Estimated by a model fitted to DFT

Within ML-predicted r2SCAN+rVV10, cubic FeNi3(110) with a δ-Ni2Si(100) overlayer is found to have a work per unit area to separate the interface into two free surfaces of 4.68 J m⁻².

the Pb(111)–RuO2(101) interface was studied in ML-predicted r2SCAN+rVV10 (remark: this method has passed no lab check, and failed one on pairs that react), where its reversible work per unit area to separate the interface into two free surfaces equals 1.1 J m⁻².

β-PbF2(111) with a zinc-blende BeTe(111)B overlayer was studied in ML-predicted r2SCAN+rVV10, where its work per unit area to separate the interface into two free surfaces equals 0.69 J m⁻².

cubic SrS(100) with a C15 YNi2(111) overlayer was studied in ML-predicted r2SCAN+rVV10 (remark: this method failed a lab check: work of separation), where its work per unit area to separate the interface into two free surfaces equals 1.26 J m⁻².